ML estimates for known or invented materials (not first-principles results).

Calculations on the (11-2) surface of Fe7Sn8 (P2/m) with ML-r2SCAN yield a surface energy σ of 0.95 J/m2. Calculations on DyLu9Sc4PtRh (F-43m) with ML-PBEsol yield a K0 of 60 GPa. With ML-HSE06, we obtain for LaHfTa3O11 (C2) a high-frequency relative permittivity of 4.49. Calculations on the orthorhombic Ru5Si3(100)/tetragonal silver tetrafluoroaurate (100) interface with ML-r2SCAN+rVV10 (remark: this method failed a lab check) yield a work of separation per unit area of 2.60 J/m2. Calculations on a film of iridium(111) on bismuth oxide (010) with ML-r2SCAN+rVV10 with HSE06 band edges yield an n-SBH of 1.52 eV. With ML-DD-RSH-CAM, we obtain for Sb-site Cr (Cr_Sb) in MgSb2S4 (Pnma) (remark: further charges may be stable) a (0/-1) thermodynamic transition level above the valence band edge of 1.10 eV. With ML-r2SCAN+rVV10, we obtain for As and W on each other's sites in WAsO4 (P21/m) (charge: 0) a swap energy ΔE_swap for two nearby atoms of 2.35 eV. With ML-r2SCAN, we obtain for YAuO2 (yttrium gold oxide) (P2/m) a modulus of rigidity (G) of 31.1 GPa. With ML-r2SCAN with HSE06 band edges, we obtain for Ca-site Ag (Ag_Ca) in calcium hexafluoroplumbate (Fm-3m) (remark: further charges may be stable) a (0/-1) thermodynamic transition level above the valence band edge of 4.04 eV. Calculations on Y2Fe8Os3Be6 (R-3m) with ML-r2SCAN yield a modulus of rigidity (G) of 77 GPa. With ML-r2SCAN+rVV10 with HSE06 band edges, we obtain for S-site Bi (Bi_S) in Cu2HgSiTe3S (Cm) (in the growth that favours it most) (remark: further charges may be stable) a formation energy (EF = Eg/2) of 1.27 eV. Calculations on a HfGe/zinc sulfide (001) Schottky contact with ML-r2SCAN yield an interface energy of -0.06 J/m2. Calculations on amorphous La86Hf14 oxide with ML-r2SCAN+rVV10 (remark: a learned potential made the glass) yield an E of 84 GPa. Calculations on the cubic copper(I) chloride (110)/rhombohedral zinc hexafluorostannate (01-12) heterojunction with ML-r2SCAN+rVV10 with HSE06 band edges yield a valence band offset (CuCl relative to ZnSnF6) of 5.40 eV. Calculations on the β-NaN3(01-12)/kesterite CZTS(001) heterojunction with ML-r2SCAN+rVV10 with HSE06 band edges yield a valence band offset (NaN3 relative to Cu2ZnSnS4) of -1.86 eV. With ML-r2SCAN with hybrid band edges, we obtain for an a-Al2O3/Si3Ge stack (remark: a learned potential made the glass; this method failed a lab check) a conduction band offset (Al2O3 relative to Si3Ge) of 1.88 eV. Calculations on O on P's site in LiMgZnPS (P3m1) with ML-r2SCAN+rVV10 with HSE06 band edges (remark: further charges may be stable) yield a (+1/0) thermodynamic transition level above the valence band edge of 1.70 eV. With ML-HSE06 with spin–orbit coupling, we obtain for the In0.1875Al0.125Ga0.6875As–In0.125Al0.875As0.25P0.75 heterointerface (substrate: GaAs(001)) (remark: this method failed a lab check) a conduction band offset (In0.125Al0.875As0.25P0.75 relative to In0.1875Al0.125Ga0.6875As) of -0.04 eV. With ML-r2SCAN, we obtain for the (11-20) surface of Zr11Sc6Al6N5 (P63/m) a work function of 3.30 eV. Calculations on the NaCl-type terbium monotelluride (100)/tetragonal tungsten disilicide (001) interface with ML-r2SCAN+rVV10 (remark: this method failed a lab check) yield a work of separation per unit area of 1.88 J/m2. With ML-r2SCAN, we obtain for Sb3Pt on amorphous HfSiO4 (remark: a learned potential made the glass; this method failed a lab check) an effective work function (EWF) of 4.80 eV. Calculations on the β-Al0.75In0.5Ga0.75O3–β-Al1.5In0.25Ga0.25O3 heterointerface (substrate: β-Al1.5In0.25Ga0.25O3(010)) with an ML model of a dielectric-dependent hybrid with spin–orbit coupling (remark: this method failed a lab check) yield a valence band offset (β-Al0.75In0.5Ga0.75O3 relative to β-Al1.5In0.25Ga0.25O3) of 0.29 eV. Calculations on RbTmMgSe3 (rubidium thulium magnesium selenide) (Cmcm) with ML-r2SCAN+rVV10 yield an effective mass of electrons of 0.61 mₑ. With ML-r2SCAN+U, we obtain for PdBe2O4 (I41/amd) (remark: without LO-TO splitting) a maximum zone-center phonon frequency (no LO-TO splitting) of 886 cm⁻¹.